Q: What does ML-r²SCAN give for SrLa3Al4 (P4/mmm)?
A: The interband imaginary permittivity ε″ at 5 eV is 4.19.

Task: estimate the ML-r²SCAN result for Zr₂Ag₂GeNiAs₂ (P-4m2).
Answer: interband imaginary permittivity ε″ at 5 eV 9.9

Task: estimate the ML-r²SCAN result for Mg₃Cd₃Ag₂Pd₂Au (Cm).
Answer: interband imaginary permittivity ε″ at 5 eV 3.42

Q: What does ML-r²SCAN give for Sc₁₂TiNi₇Ir₄ (P4/mmm)?
A: The interband imaginary permittivity ε″ at 5 eV is 11.8.